{"compound": "Hf3Re3YGe2", "space_group": "P2/m", "method": "ML-r²SCAN", "density of states at the Fermi level [per eV per atom]": 0.451}
{"compound": "Mg3Sc2Mo2W2C3", "space_group": "C2/c", "method": "ML-r²SCAN", "density of states at the Fermi level [per eV per atom]": 0.434}
{"compound": "trigonal MnCuAgSe₃", "space_group": "No. 156", "method": "ML-r²SCAN", "density of states at the Fermi level [per eV per atom]": 0.388}
{"compound": "monoclinic La₂Ga₂Ge", "space_group": "No. 12", "method": "ML-r²SCAN", "density of states at the Fermi level [per eV per atom]": 0.520}
{"compound": "trigonal Ni₂SnO₅", "space_group": "No. 164", "method": "ML-r²SCAN+U", "density of states at the Fermi level [per eV per atom]": 0.223}
{"compound": "Sc12As2PSe3S5", "space_group": "P1", "method": "ML-r²SCAN", "density of states at the Fermi level [per eV per atom]": 0.439}
{"compound": "Nb4Ir2RhZn", "space_group": "R-3m", "method": "ML-r²SCAN", "density of states at the Fermi level [per eV per atom]": 0.78}
{"compound": "SrGdS2", "space_group": "P4/mmm", "method": "ML-r²SCAN", "density of states at the Fermi level [per eV per atom]": 0.304}